Rb2Ca2Se3O12? ML-estimated refractive index is 1.57.
So the ML-estimated fundamental band gap of Eu4Hf3O12 is 3.7 eV.